Surrogate-model predictions for possibly hypothetical materials (not first-principles results)

Calculations on triclinic SnCoAs₂O₇ (space group P1) with ML-r²SCAN+U yield a largest spin moment within a sphere of 2.6 μB.
Calculations on BaSr2NiO6 (space group P21/c) with ML-r²SCAN yield a largest spin moment within a sphere of 0.9 μB.
Calculations on tetragonal Ba₂Mg₂Co₉O₂₀ (space group P4̄n2) with ML-r²SCAN+U yield a largest spin moment within a sphere of 1.5 μB.
With ML-r²SCAN, we obtain for triclinic Ba₂UH₈ (space group P1) a largest spin moment within a sphere of 1.5 μB.
With ML-r²SCAN, we obtain for Zr2FeInC (space group P4/mmm) a largest spin moment within a sphere of 2.2 μB.
With ML-r²SCAN+U, we obtain for monoclinic CaCuRhO₄ (space group C2/c) a largest spin moment within a sphere of 0.6 μB.
Calculations on FeBNClO3 (space group P-1) with ML-r²SCAN yield a largest spin moment within a sphere of 3.7 μB.
Calculations on orthorhombic PbMnOS (space group Cmc2₁) with ML-r²SCAN yield a largest spin moment within a sphere of 3.8 μB.
With ML-r²SCAN, we obtain for Y3CrGa2Ge3 (space group Fmm2) a largest spin moment within a sphere of 3.3 μB.
With ML-r²SCAN+U, we obtain for orthorhombic AgCaCo₂F₈ (space group Pmm2) a largest spin moment within a sphere of 2.8 μB.
With ML-r²SCAN, we obtain for cubic Ta₂Nb₂IrRu₃ (space group Fm3̄m) a largest spin moment within a sphere of 0.4 μB.
With ML-r²SCAN, we obtain for tetragonal Ca₂Hf₆Mn₉In₁₂Sn₅ (space group I4/mmm) a largest spin moment within a sphere of 3.7 μB.
Calculations on CaCoSnO4 (space group Imma) with ML-r²SCAN+U yield a largest spin moment within a sphere of 2.7 μB.
With ML-r²SCAN+U, we obtain for monoclinic RbNi(MnO₃)₂ (space group C2/c) a largest spin moment within a sphere of 2.5 μB.
With ML-r²SCAN+U+rVV10, we obtain for triclinic CrSe₂F₅ (space group P1̄) a largest spin moment within a sphere of 2.4 μB.
With ML-r²SCAN, we obtain for Ca6Co2Cu (space group Immm) a largest spin moment within a sphere of 1.6 μB.